Machine-learning estimates, not calculations

crystal & theory & remark & work of separation [J/m²] \\
\hline
P4_2/mnm SnO2 (110) deposited on Fm-3m Ba2MgWO6 (110) & estimated r²SCAN+rVV10 & - & 1.04 \\
P4/mmm FeNi (001) deposited on P4_2/mnm TaO2 (101) & estimated r²SCAN+rVV10 & - & 3.3 \\
Fm-3m Co2FeAl (111) deposited on Immm Nb3B4 (001) & estimated r²SCAN+rVV10 & - & 5.19 \\
Pm-3n Mo3Ga (110) deposited on P6_3/mmc C (0001) & estimated r²SCAN+rVV10 & - & 1.04 \\
P6_3/mmc Ti2AlN (0001) deposited on Fd-3m ZrW2 (111) & estimated r²SCAN+rVV10 & - & 5.33 \\
Fm-3m YH2 (110) deposited on P4_2/mnm TaO2 (100) & estimated r²SCAN+rVV10 & - & 1.86 \\
P-3m1 Ta2C(10-10) on Pbcn V2C(010) & estimated r²SCAN+rVV10 & - & 5.85 \\
P6_3/mmc Er (10-10) deposited on P6/mmm YSi2 (10-11) & estimated r²SCAN+rVV10 & - & 2.56 \\
P6_3/mmc Zn (0001) deposited on P6_3/mmc Ti3Al (10-10) & estimated r²SCAN+rVV10 & - & 2.95 \\
Immm Nb3B4 (101) deposited on Fm-3m Mg2Sn (110) & estimated r²SCAN+rVV10 & this method failed a lab check: work of separation & 2.32 \\
P6_3/mmc Ta4AlC3 (0001) deposited on P6_3/mmc Hf2S (10-10) & estimated r²SCAN+rVV10 & - & 3.32 \\
I4/mmm TiGa3 (112) deposited on Pm-3m TmIn3 (100) & estimated r²SCAN+rVV10 & - & 1.97 \\
Pm-3n Nb3Pt (110) deposited on C2/c Ta6S (10-1) & estimated r²SCAN+rVV10 & - & 5.13 \\
I4/mcm Ta2B (101) deposited on P-3m1 Mg3Nb6O11 (10-10) & estimated r²SCAN+rVV10 & this method failed a lab check: work of separation & 3.37 \\
P6_3/m Ti3Se4 (10-10) deposited on P6_3/mmc MnSb (10-10) & estimated r²SCAN+rVV10 & - & 1.12 \\
Cmcm TiSi2(021) on P63/mmc NiAs(10-10) & estimated r²SCAN+rVV10 & - & 2.23 \\
Pm-3m SmRh (100) deposited on Pnma CoB (210) & estimated r²SCAN+rVV10 & - & 3.96 \\
NiAl(110) on Al-ended Ti3AlC2(0001) (312 MAX structure) & estimated r²SCAN+rVV10 & this method has passed no lab check, and failed one on pairs that react & 2.85 \\
Au (111) in contact with Ti-ended Ti2AlC (0001) (211 MAX type) & estimated r²SCAN+rVV10 & this method has passed no lab check, and failed one on pairs that react & 4.29 \\
Im-3m V (110) deposited on R-3m Sr2NI (11-20) & estimated r²SCAN+rVV10 & this method failed a lab check: work of separation & 1.55 \\
P4/mmm CoPt (100) deposited on Fm-3m ScS (100) & estimated r²SCAN+rVV10 & - & 3.01 \\
Fm-3m HoAs(100) on Fm-3m TiN(100) & estimated r²SCAN+rVV10 & - & 1.26 \\
Pnnm RuSb2 (110) deposited on P-3m1 SnS2 (0001) & estimated r²SCAN+rVV10 & - & 0.35 \\
I4/mcm Ni2B (211) deposited on P-3m1 CaZn2P2 (10-11) & estimated r²SCAN+rVV10 & this method failed a lab check: work of separation & 1.7 \\